formula; theory; remark; electron barrier height [eV]
PdAs2/Si(111) stack, with segregated Zn; ML-r2SCAN with HSE06 band edges; this method failed a lab check; 0.65
Zr2Si/ZnO(0001) stack; ML-r2SCAN with HSE06 band edges; this method failed a lab check; -0.54